Predictions of a model fitted to DFT (not simulated directly):

ML-r2SCAN predicts that Mo2Nb2Rh5 in C2/m, no. 12 has a plasma energy of 3.94 eV.
ML-r2SCAN with HSE06 band edges predicts that N on Mg's site in Mg2BeN2 in I4/mmm (remark: further charges may be stable) has a (0/1−) acceptor level above the valence band of 1.48 eV.
ML-r2SCAN+rVV10 predicts that cubic BaNbO3 (100) on top of rhombohedral LaCuO2 (01-12) (remark: this method failed a lab check) has a separation work of 1.47 J/m2.
ML-PBEsol gives CoNiSi2 in P21/m, no. 11 an electrical resistivity at 300 K of 15.7 uOhm cm.
ML-r2SCAN+rVV10 with HSE06 band edges gives a rhombohedral GeTe (11-20)/kesterite-type Cu2ZnGeTe4 (001) junction a valence band discontinuity ΔEv (positive if higher in the film) of 0.20 eV.
ML-HSE06 gives Ca2CuGe2O7 in C2/c an estimated Eg of 3.98 eV.
ML-r2SCAN gives v_Ba^× in BaO4S in Cmcm, no. 63 (Ba-rich) a defect formation energy of 12.07 eV.
ML-r2SCAN+rVV10 gives Fm-3m YP(100) on Pbcn AlTaO4(001), fit 2 (remark: this method failed a lab check) a separation work of 0.86 J/m2.
ML-r2SCAN on a learned potential's paths gives diffusion of interstitial Br in Br3O10Se2Sm5 in C2/m, no. 12 (ion charge: -1, path: the easiest) a migration energy of 0.60 eV.
ML-HSE06 + spin-orbit coupling gives the In0.625Al0.375As0.0625P0.9375/In0.125Al0.875As0.625P0.375 interface, strained to In0.1875Al0.8125As (110) (remark: this method failed a lab check) a conduction band discontinuity ΔEc (positive if higher in the second layer) of -0.15 eV.
ML-r2SCAN gives Sr3Pt4Pb13 in Pmma a B0 of 53 GPa.
ML-r2SCAN+U gives Ni3Pa2O8 in C2/m a B0 of 152 GPa.